Surrogate-model predictions

Calculations on F on O's site next to Na on Hf's site in HfO2 in Pca21 with ML-HSE06 (remark: shallow levels aren't counted) yield a (4−/2−) transition level above the valence band of 5.94 eV.